{"formula": "(001) TiSeCl surface", "sg": "P2_1/m", "xc": "ML-r2SCAN+rVV10", "work function [eV]": 5.3}
{"formula": "BaSr3", "sg": "R-3m", "case": "neutral Ba vacancy, Ba-rich", "xc": "ML-DFT-r2SCAN", "defect formation energy [eV]": 1.0}